Output of a DFT surrogate for known or invented materials:

1. Sc2AgAu3Si4 in P-4m2: ML-DFT (r2SCAN) elastic stiffness constant C44 41.4 GPa
2. Ti5MoMn6 in Immm, #71: ML-DFT (r2SCAN) elastic stiffness constant C44 54.0 GPa
3. Y2Rh3CuP4 in P-4m2, #115: ML-DFT (r2SCAN) elastic stiffness constant C44 62.3 GPa
4. Ni8Au in I4/mmm, #139: ML-DFT (r2SCAN) elastic stiffness constant C44 122.4 GPa
5. Ca2NpGaO6 in I4/mmm, #139: ML-DFT (r2SCAN) elastic stiffness constant C44 55.8 GPa
6. Ca2In3Ni2 in C2/m, #12: ML-DFT (r2SCAN) elastic stiffness constant C44 50.5 GPa
7. SnBi4O7 in I4, #79: ML-r2SCAN+U elastic stiffness constant C44 18.0 GPa
8. Rb3PaF8 in I4/mmm, #139: ML-DFT (r2SCAN) elastic stiffness constant C44 13.1 GPa
9. Pd9In2Rh in P4/mmm: ML-DFT (r2SCAN) elastic stiffness constant C44 78.2 GPa
10. Ca3Hf2TaO9 in P-3m1, #164: ML-r2SCAN+U elastic stiffness constant C44 78.8 GPa
11. La8P3Se5 in P63mc: ML-DFT (r2SCAN) elastic stiffness constant C44 49.5 GPa
12. V3Mn in Immm: ML-DFT (r2SCAN) elastic stiffness constant C44 60.7 GPa
13. ordered CoGa0.5In0.5 in Fm-3m, #225: ML-DFT (r2SCAN) elastic stiffness constant C44 93.7 GPa
14. YScPb6Se5I4O14 in P1: ML-DFT (r2SCAN) elastic stiffness constant C44 18.8 GPa
15. Zr2N2O in P6_3/mmc, #194: ML-DFT (r2SCAN) elastic stiffness constant C44 78.9 GPa
16. La2Co3Cu4O12 in I-42m, #121: ML-r2SCAN+U elastic stiffness constant C44 64.6 GPa
17. Tb3NdV8 in P-6m2, #187: ML-DFT (r2SCAN) elastic stiffness constant C44 16.9 GPa
18. Co2NiPt5Se12 in Fd-3m, #227: ML-DFT (r2SCAN) elastic stiffness constant C44 39.6 GPa
19. BaPd2P in Cmmm, #65: ML-DFT (r2SCAN) elastic stiffness constant C44 20.5 GPa
20. Sr2CaIn12Pd2Au4 in R3m, #160: ML-DFT (r2SCAN) elastic stiffness constant C44 22.7 GPa
21. Th4TiGe2Se in Pmm2, #25: ML-r2SCAN+rVV10 elastic stiffness constant C44 45.3 GPa
22. Sr6ZnHg2Pt3Se6 in Cc, #9: ML-r2SCAN+rVV10 elastic stiffness constant C44 23.0 GPa
23. Zn9In4Ni4 in P3, #143: ML-DFT (r2SCAN) elastic stiffness constant C44 40.2 GPa
24. CuSc31Se32S16 in C2/m: ML-r2SCAN+rVV10 and r2SCAN elastic stiffness constant C44 29.0 GPa